- Ir(111) on top of TaN-terminated ε-Fe2N-type Ta2N(10−11): ML-r2SCAN+rVV10 (remark: this method failed a lab check) work of separation W_sep 3.78 J/m²
- Ag(111) on top of ThH2-type Pt2Si(101): ML-r2SCAN+rVV10 (remark: this method failed a lab check) work of separation W_sep 2.27 J/m²
- Cd(0001) on top of TaN(10−10) (tungsten carbide type): ML-r2SCAN+rVV10 (remark: this method failed a lab check) work of separation W_sep 0.99 J/m²
- Pd(001) on top of anti-rutile-type Ti2N(110): ML-r2SCAN+rVV10 (remark: this method failed a lab check) work of separation W_sep 4.47 J/m²
- Be(0001) on Li2SiO3(100) (lithium metasilicate structure): ML-r2SCAN+rVV10 (remark: this method failed a lab check) work of separation W_sep 0.34 J/m²
- RuAl(110) on top of cubic perovskite-type KTaO3(110): ML-r2SCAN+rVV10 (remark: this method failed a lab check) work of separation W_sep 1.20 J/m²
- Tl(0001) on top of WSi-terminated W5Si3-type W5Si3(110): ML-r2SCAN+rVV10 (remark: this method failed a lab check) work of separation W_sep 1.87 J/m²
- Cu3Au(111) on top of SiC(11−20) (4H type): ML-r2SCAN+rVV10 (remark: this method failed a lab check) work of separation W_sep 2.50 J/m²
- V(110) on Y2Si2O7(111) (thortveitite structure): ML-r2SCAN+rVV10 (remark: this method failed a lab check) work of separation W_sep 1.89 J/m²
- Mo(110) on top of β-YF3-type YF3(010): ML-r2SCAN+rVV10 (remark: this method failed a lab check) work of separation W_sep 0.61 J/m²
- Cu(001) on B-ended MgB2(10−14) (aluminium diboride structure): ML-r2SCAN+rVV10 (remark: this method failed a lab check) work of separation W_sep 2.55 J/m²
- Re(0001) on ReB2(10−10) (rhenium diboride structure): ML-r2SCAN+rVV10 (remark: this method failed a lab check) work of separation W_sep 5.39 J/m²
- NiAl(110) on top of TaN-terminated TaN(0001) (ε-TaN type): ML-r2SCAN+rVV10 (remark: this method failed a lab check) work of separation W_sep 2.38 J/m²
- Ba(110) on top of Si3N4(10−10) (α-silicon nitride type): ML-r2SCAN+rVV10 (remark: this method failed a lab check) work of separation W_sep 2.35 J/m²
- Au(001) on TaSi2(10−11) (C40 structure): ML-r2SCAN+rVV10 (remark: this method failed a lab check) work of separation W_sep 2.85 J/m²
- Ga(010) on PtSi(210) (MnP structure): ML-r2SCAN+rVV10 (remark: this method failed a lab check) work of separation W_sep 2.11 J/m²
- Cu(111) on Ga2O3(01−12) (corundum structure): ML-r2SCAN+rVV10 (remark: this method failed a lab check) work of separation W_sep 1.42 J/m²
- Cu(001) on top of rutile-type MgF2(100): ML-r2SCAN+rVV10 (remark: this method failed a lab check) work of separation W_sep 0.38 J/m²
- Os(0001) on top of wolframite-type MgWO4(−111): ML-r2SCAN+rVV10 (remark: this method failed a lab check) work of separation W_sep 1.24 J/m²
- Sb(0001) on top of TiAl-terminated antiperovskite-type Ti3AlN(111): ML-r2SCAN+rVV10 (remark: this method failed a lab check) work of separation W_sep 1.79 J/m²
- Hf(0001) on AlF3(11−20) (rhombohedral trifluoride structure): ML-r2SCAN+rVV10 (remark: this method failed a lab check) work of separation W_sep 1.18 J/m²
- Sr(111) on top of MnP-type IrSi(010): ML-r2SCAN+rVV10 (remark: this method failed a lab check) work of separation W_sep 2.68 J/m²
- Cu(001) on top of Al-terminated 211 MAX-type Ta2AlC(0001): ML-r2SCAN+rVV10 (remark: this method failed a lab check) work of separation W_sep 3.73 J/m²
- Ag(001) on top of spinel-type ZnGa2O4(001): ML-r2SCAN+rVV10 (remark: this method failed a lab check) work of separation W_sep 0.99 J/m²